Surrogate-model predictions

Im-3m Fe(110) on P63mc CuI(10-10) by surrogate r2SCAN+rVV10 (remark: this method failed a lab check: work of separation) → interface separation energy 1.7 J m⁻²
I4/m Ti₅Se₄ (100)/Fm3̄m Ni (110) interface by surrogate r2SCAN+rVV10 → interface separation energy 2.9 J m⁻²
P6₃/mmc Hf₃Al₃C₅ (0001)/Pm3̄m PaIr₃ (100) interface by surrogate r2SCAN+rVV10 → interface separation energy 4.6 J m⁻²
P6₃mc ZnO (112̄0)/Pmc2₁ InGaN₂ (010) [wurtzite (10-10)] interface by surrogate r2SCAN+rVV10 → interface separation energy 1.7 J m⁻²
Pm3̄m YZn (111)/P6/mmm CoSn (101̄0) interface by surrogate r2SCAN+rVV10 → interface separation energy 3.1 J m⁻²
Fm-3m LaMg3(111) on P6422 TaSi2(10-11) by surrogate r2SCAN+rVV10 → interface separation energy 2.7 J m⁻²
P4/mmm TiAl (101)/Fm3̄m YSe (100) interface by surrogate r2SCAN+rVV10 → interface separation energy 1.6 J m⁻²
Pm3̄m PrHg (111)/Pnma BaCO₃ (100) interface by surrogate r2SCAN+rVV10 (remark: this method failed a lab check: work of separation) → interface separation energy 1 J m⁻²
I41md NbP(001) on Fd-3m TiW(110) [bcc (110)] by surrogate r2SCAN+rVV10 → interface separation energy 4.5 J m⁻²
P6/mmm LaCu₂ (101̄1)/P6/mmm NbAu₂ (101̄0) interface by surrogate r2SCAN+rVV10 → interface separation energy 3.1 J m⁻²
P6̄m2 WN (101̄0)/Cmc2₁ WP₂ (111) interface by surrogate r2SCAN+rVV10 → interface separation energy 1.7 J m⁻²
P4/mmm TiAl (101)/I4₁/amd YSi₂ (001) interface by surrogate r2SCAN+rVV10 → interface separation energy 3 J m⁻²
I4/m Nb₅Se₄ (110)/P4₂/mnm MnF₂ (110) interface by surrogate r2SCAN+rVV10 (remark: this method failed a lab check: work of separation) → interface separation energy 1 J m⁻²
P4mm BaTiO₃ (100)/Pnma Sb₂Se₃ (101) interface by surrogate r2SCAN+rVV10 → interface separation energy 0.5 J m⁻²
I4₁/amd Zr₉S₂ (101)/Fm3̄m Al (111) interface by surrogate r2SCAN+rVV10 → interface separation energy 3.1 J m⁻²
Fm3̄m TbAs (100)/Ima2 Sr₂In₂O₅ (100) interface by surrogate r2SCAN+rVV10 (remark: this method failed a lab check: work of separation) → interface separation energy 2.3 J m⁻²
Cmcm BaPd(010) on Pnma FeB(001) by surrogate r2SCAN+rVV10 → interface separation energy 1.3 J m⁻²
P4/mbm YB₄ (001)/Fd3̄m LiZn (100) interface by surrogate r2SCAN+rVV10 → interface separation energy 3.2 J m⁻²
Pnma CoB (110)/I4̄ Cu₂ZnSnSe₄ (100) interface by surrogate r2SCAN+rVV10 (remark: this method failed a lab check: work of separation) → interface separation energy 2 J m⁻²
Pnma SrRuO3(010) on I4/m Zr5Te4(110) by surrogate r2SCAN+rVV10 → interface separation energy 2.3 J m⁻²
Cmcm YSi (010)/Pm3̄m RuAl (100) interface by surrogate r2SCAN+rVV10 → interface separation energy 3.9 J m⁻²
Pnma Ru₄Si₃ (001)/Fdd2 Au₂O₃ (010) interface by surrogate r2SCAN+rVV10 (remark: this method failed a lab check: work of separation) → interface separation energy 3.7 J m⁻²
Fm-3m Cu(100) on Pnma P2O5(100) by surrogate r2SCAN+rVV10 (remark: this method failed a lab check: work of separation) → interface separation energy 0.4 J m⁻²
P6₃mc InN (0001)A/P6₃mc AlN (0001)B interface by surrogate r2SCAN+rVV10 → interface separation energy 3.3 J m⁻²
P63/mcm Ti5Si3(10-10) on Pm-3m TiTc(110) by surrogate r2SCAN+rVV10 → interface separation energy 5.2 J m⁻²
I41/amd Sn(100) on Pm-3m CoGa(110) by surrogate r2SCAN+rVV10 → interface separation energy 1.7 J m⁻²
Pm3̄m Cu₃Au (110)/C2/m Hf₂Te (100) interface by surrogate r2SCAN+rVV10 → interface separation energy 2.2 J m⁻²
P4/mmm MnPd (001)/I4/mcm Ta₂B (001) interface by surrogate r2SCAN+rVV10 → interface separation energy 4.6 J m⁻²
P4/mmm TaRu (110)/P6/mmm AlB₂ (0001) interface by surrogate r2SCAN+rVV10 → interface separation energy 4.5 J m⁻²
Pm3̄m Cu₃Au (111)/P3̄m1 MgO₂H₂ (0001) interface by surrogate r2SCAN+rVV10 (remark: this method failed a lab check: work of separation) → interface separation energy 0.5 J m⁻²
P4/mmm FePt (001)/Pm3̄n V₃Sb (110) interface by surrogate r2SCAN+rVV10 → interface separation energy 6.2 J m⁻²
Fm3̄m LaMg₃ (100)/Pnma GeSe (001) interface by surrogate r2SCAN+rVV10 (remark: this method failed a lab check: work of separation) → interface separation energy 1.7 J m⁻²